ML estimates for possibly hypothetical materials:

| Formula | Space group | System | Theory | Estimated Eg(surface) [eV] |
|---|---|---|---|---|
| Ca2Ni(PO4)2 | C2/m | (001) surface | ML-r2SCAN meta-GGA | 3.45 |
| monoclinic Ag6Ge2SiS9 | Cc | (010) surface | ML-r2SCAN+rVV10 | 1.27 |